Predictions of a model fitted to DFT for possibly hypothetical materials.

We ran ML-r2SCAN on a learned potential's paths on diffusion of interstitial Se in cupric selenide (CuSe) (No. 186) (path: the easiest) and found that its E$_{mig}$ is 0.33 eV.
When 69.8SiO$_2$–11.6La$_2$O$_3$–14HfO$_2$–4.7Nb$_2$O$_5$ glass (mol%) is calculated with ML-r2SCAN with HSE06's shift (remark: a learned potential made the glass; this method failed a lab check), the predicted E$_g$ (Tauc) is 5.02 eV.
When Ta2N (P-3m1) is calculated with ML-r2SCAN, the free-carrier plasma frequency is 6.39 eV.
When an In vacancy in InAl$_2$P$_3$ (No. 9) (in the growth that favours it most) is calculated with ML-r2SCAN with HSE06 band edges (remark: further charges may be stable), the defect formation energy at mid-gap is 3.61 eV.
We ran ML-r2SCAN+rVV10 on a (10-10) slab of gallium monotelluride (GaTe) (No. 194) and found that its VBM depth below vacuum is 5.08 eV.
When AgMgInSe$_3$ (No. 2) is calculated with ML-r2SCAN+rVV10, the formation enthalpy is -0.76 eV/atom.
When Mg$_2$ZnSnTe$_3$Se (No. 107) is calculated with ML-r2SCAN+rVV10 (remark: without LO-TO splitting), the highest optical phonon frequency at Γ is 272 cm⁻¹.
We ran an ML model of a dielectric-dependent hybrid + SOC on the junction between Ba$_{0.5}$Sr$_{0.5}$Sn$_{0.25}$Ti$_{0.75}$O$_3$ and LaGaO$_3$, pseudomorphic on SrTiO$_3$(001) (remark: this method failed a lab check) and found that its conduction band lineup (second layer measured from the first layer) is 2.01 eV.
When MgHfSe$_3$ (No. 148) is calculated with ML-r2SCAN+rVV10, the isotopically pure average lattice thermal conductivity at 300 K (r2SCAN, BTE) is 3.18 W/m·K.
When the Co$_3$Zn/amorphous SiO$_2$ interface is calculated with ML-r2SCAN (remark: a learned potential made the glass), the unrelaxed work of separation is 0.52 J/m2.
We ran ML-r2SCAN+rVV10 with HSE06 band edges on Fm-3m LaSb(100) on Fm-3m KCl(100) (remark: this method failed a lab check) and found that its n-type Schottky barrier height is 1.97 eV.
When Si$_{27}$Ge$_{12}$Se$_{61}$ glass is calculated with ML-r2SCAN+D3 (remark: a learned potential made the glass), the formation energy per atom (ΔE$_f$) is -0.31 eV/atom.
We ran ML-r2SCAN+rVV10 with HSE06 band edges on monolayer phosphorene on Os(10-10) (remark: this method failed a lab check) and found that its n-type Schottky barrier height is 0.59 eV.
We ran ML-HSE06 + SOC on the junction between GaAsSb (Sb fraction 0.8125) and GaAsSb (Sb fraction 0.75), pseudomorphic on GaAs(001) (remark: this method failed a lab check) and found that its valence band lineup (first layer measured from the second layer) is 0.06 eV.
We ran ML-r2SCAN+rVV10 on GeF$_2$ (101) covered by SnSe (100) [Pnma] (remark: this method failed a lab check) and found that its work of separation is 0.30 J/m2.
We ran ML-r2SCAN on an amorphous SiO$_2$–HfO$_2$ dielectric stack incorporating a layer of Dy–Mo–O with cation fractions of 75% Dy and 25% Mo (remark: a learned potential made the glass; this method failed a lab check; the HfO2 is largely crystalline) and found that its ΔVt is -0.290 V.
When a (100) slab of calcium orthosilicate (Ca$_2$SiO$_4$) (No. 14) (from the bulk band edges) is calculated with ML-HSE06, the VBM depth below vacuum is 6.19 eV.
When Ba3ScGa3Si3Ge2 (Cmcm) is calculated with ML-r2SCAN, the free-carrier plasma frequency is 2.70 eV.
We ran ML-r2SCAN+rVV10 on Ra$_2$MgSeSCl$_2$ (No. 2) and found that its electron band mass is 0.41 m₀.
We ran ML-r2SCAN with HSE06 band edges on a Fe-for-Mg substitution in SrMg$_2$O$_3$ (No. 63) (remark: further charges may be stable) and found that its trap level E$_t$ − E$_v$ (+/0) is 3.24 eV.
We ran ML-r2SCAN on a dilute Au solute in Sc (Im-3m) and found that its solution energy E$_{sol}$ (elemental solute reference) is -1.46 eV.
We ran ML-r2SCAN+U on BiFeLaO$_6$ (No. 102) and found that its predicted band gap is 0.54 eV.
When Sb on O's site in Ca2Te3O8 (P-1) is calculated with ML-r2SCAN with HSE06 band edges (remark: further charges may be stable), the trap level E$_t$ − E$_v$ (0/−) is 2.62 eV.
We ran ML-r2SCAN+rVV10 on the (001) surface of Cs5KLaSe2 (Amm2) and found that its E$_{surf}$ is 0.12 J/m2.